Fe5Mg2Nb2Ru5Th6 [P-43m, no. 215] was studied in ML-r2SCAN, where its estimated E_gap equals 0.00 eV.

Within ML-r2SCAN, V(221) [Pm-3n, no. 223] is found to have a work function φ of 3.97 eV.